- Zn2Ni3Y2 (C2/m): ML-DFT (r2SCAN) plasma frequency 3.94 eV
- Ag2YLa10Ca3 (P-3m1): ML-DFT (r2SCAN) plasma frequency 1.90 eV
- NaZn3C4O12 (R32): ML-DFT (r2SCAN) plasma frequency 0.93 eV
- Pd8TaTi5 (P4mm): ML-DFT (r2SCAN) plasma frequency 3.12 eV
- InTa4C2Se (P-6m2): ML-DFT (r2SCAN) plasma frequency 4.65 eV
- Zn6AgRh (Pmm2): ML-DFT (r2SCAN) plasma frequency 6.18 eV
- Zn6Pd4Sr (P-6m2): ML-DFT (r2SCAN) plasma frequency 5.20 eV
- ZnMn3N (P-6m2): ML-DFT (r2SCAN) plasma frequency 2.49 eV